Neural-network predictions for possibly hypothetical materials:

Calculations on a Cu_V center in V3Ca7N9 (#11) with ML-r²SCAN, against HSE06's band edges yield a defect's deepest level, from the nearer band edge of 0.56 eV.
With ML-r²SCAN, against HSE06's band edges, we obtain for a Tc_W center in WO3 (#14) a defect's deepest level, from the nearer band edge of 1.28 eV.